Machine-learning estimates, not calculations

Mg(0001) on B-ended ScB2(0001) (aluminium diboride structure)
functional: surrogate r2SCAN+rVV10
remark: this method has passed no lab check, and failed one on pairs that react
W_sep: 4.07 J m-2

hexagonal MoTe2(0001)/tetragonal MgGeAs2(001) stack
functional: surrogate r2SCAN+rVV10
W_sep: 0.24 J m-2

P2/c ZnWO4(010) on Aea2 Si2CN4(100)
functional: surrogate r2SCAN+rVV10
W_sep: 1.47 J m-2

Pm-3m PrMg(110) on P-31m Ta2N(10-10)
functional: surrogate r2SCAN+rVV10
W_sep: 2.78 J m-2

Pmmn CuTe(001) on Pm-3n V3Si(111)
functional: surrogate r2SCAN+rVV10
W_sep: 2.38 J m-2

P4/nmm LaOCl(001) on I-42d ZnSnP2(100)
functional: surrogate r2SCAN+rVV10
W_sep: 0.35 J m-2

Fd-3m LaMg2(111) on I4/mmm Ca4P2O(001)
functional: surrogate r2SCAN+rVV10
remark: this method failed a lab check: work of separation
W_sep: 0.88 J m-2

Mg(0001) on YB6(111) (calcium hexaboride structure)
functional: surrogate r2SCAN+rVV10
remark: this method has passed no lab check, and failed one on pairs that react
W_sep: 1.19 J m-2

tetragonal InGaSb2(100) [zincblende (110)]/orthorhombic Bi2S3(100) stack
functional: surrogate r2SCAN+rVV10
W_sep: 0.33 J m-2

cubic HfN(100)/monoclinic Ba2TiO4(001) stack
functional: surrogate r2SCAN+rVV10
remark: this method failed a lab check: work of separation
W_sep: 1.18 J m-2

hexagonal Nb2AlC(0001)/tetragonal Ga2AsP(100) [zincblende (110)] stack
functional: surrogate r2SCAN+rVV10
remark: this method failed a lab check: work of separation
W_sep: 3.23 J m-2

hexagonal AuSn(10-10)/orthorhombic BaCu2Se2(100) stack
functional: surrogate r2SCAN+rVV10
remark: this method failed a lab check: work of separation
W_sep: 1.28 J m-2

cubic Pd16S7(110)/tetragonal Mo2N(101) stack
functional: surrogate r2SCAN+rVV10
W_sep: 4.53 J m-2

orthorhombic Pt2Ge3(100)/hexagonal Ti2AlC(0001) stack
functional: surrogate r2SCAN+rVV10
W_sep: 4.19 J m-2

TaN(11-20) [P-6m2]/tetragonal ZrH2(101) stack
functional: surrogate r2SCAN+rVV10
W_sep: 3.27 J m-2

orthorhombic ZrSi2(021)/rhombohedral PdCoO2(01-15) stack
functional: surrogate r2SCAN+rVV10
W_sep: 3.4 J m-2

cubic TiC(100)/tetragonal Sr2Nb5O9(001) stack
functional: surrogate r2SCAN+rVV10
W_sep: 2.38 J m-2

cubic VTc(100)/cubic PbTe(110) stack
functional: surrogate r2SCAN+rVV10
remark: this method failed a lab check: work of separation
W_sep: 2.22 J m-2

orthorhombic NiSi(011)/cubic Pt(111) stack
functional: surrogate r2SCAN+rVV10
W_sep: 4.08 J m-2

cubic Nb3Au(100)/tetragonal TiAl(110) stack
functional: surrogate r2SCAN+rVV10
W_sep: 3.51 J m-2

rhombohedral SnSb2Te4(0001)/cubic Si(110) stack
functional: surrogate r2SCAN+rVV10
W_sep: 0.74 J m-2

Mo(110) on MoSi2(110) (molybdenum disilicide structure)
functional: surrogate r2SCAN+rVV10
remark: this method has passed no lab check, and failed one on pairs that react
W_sep: 4.73 J m-2

monoclinic ZrS3(001)/cubic InP(110) stack
functional: surrogate r2SCAN+rVV10
W_sep: 0.24 J m-2

R-3m LiPb(10-11) on P63/m Nb3Se4(11-20)
functional: surrogate r2SCAN+rVV10
W_sep: 0.9 J m-2

K(110) on WB(110) (α-MoB structure)
functional: surrogate r2SCAN+rVV10
remark: this method has passed no lab check, and failed one on pairs that react
W_sep: 1.18 J m-2

tetragonal CuAl2(110)/hexagonal WN(0001) stack
functional: surrogate r2SCAN+rVV10
W_sep: 5.05 J m-2

Fm-3m NdSb(100) on Aea2 Si2CN4(100)
functional: surrogate r2SCAN+rVV10
remark: this method failed a lab check: work of separation
W_sep: 1.19 J m-2

hexagonal Ti2InN(10-10)/cubic RbCl(100) stack
functional: surrogate r2SCAN+rVV10
remark: this method failed a lab check: work of separation
W_sep: 0.18 J m-2

tetragonal CuInTe2(110)/cubic LiAlGe(110) stack
functional: surrogate r2SCAN+rVV10
W_sep: 1.37 J m-2

Os(0001) on TiSi2(010) (C49 type)
functional: surrogate r2SCAN+rVV10
remark: this method has passed no lab check, and failed one on pairs that react
W_sep: 4.54 J m-2

R-3m RbLaS2(0001) on Fdd2 Au2O3(110)
functional: surrogate r2SCAN+rVV10
W_sep: 1.32 J m-2

Hf(0001) on Pd-ended delafossite-type PdCoO2(0001)
functional: surrogate r2SCAN+rVV10
remark: this method has passed no lab check, and failed one on pairs that react
W_sep: 6.06 J m-2